Predictions of a model fitted to DFT for materials that may not exist

Calculations on ZnSc2CrO6 (R3) with ML-HSE06 yield an estimated E_gap of 2.2 eV.

Calculations on S₃BN (P6₃cm, No. 185) with ML-HSE06 yield an estimated E_gap of 2.5 eV.

With ML-HSE06, we obtain for Ag₆BeS₄ (silver beryllium sulfide) (P4₂/nmc, No. 137) an estimated E_gap of 1.4 eV.

Calculations on Cu2MgGeO4 (C2221) with ML-HSE06 yield an estimated E_gap of 2.3 eV.

With ML-HSE06, we obtain for Ba4NiTc2O12 (P-1) an estimated E_gap of 2.2 eV.

With ML-HSE06, we obtain for BaZnF₄ (barium zinc fluoride) (P2₁/c, No. 14) an estimated E_gap of 7.2 eV.

Calculations on Se₅Ir₂H₁₄ (Pmmn, No. 59) with ML-HSE06 yield an estimated E_gap of 2.5 eV.

With ML-DD-r2SCANH, we obtain for Mg₂B₆O₁₁ (P4bm, No. 100) an estimated E_gap of 10.2 eV.

Calculations on InSiBMo (Fmm2, No. 42) with ML-HSE06 yield an estimated E_gap of 0.0 eV.

With ML-GW (G0W0 from HSE06), we obtain for Zn3Ga2N4 (C2/c) an estimated E_gap of 1.9 eV.

With ML-HSE06, we obtain for C20H15OPS2 (P-1) an estimated E_gap of 3.4 eV.

Calculations on BaSeF6 (P1) with ML-HSE06 yield an estimated E_gap of 6.4 eV.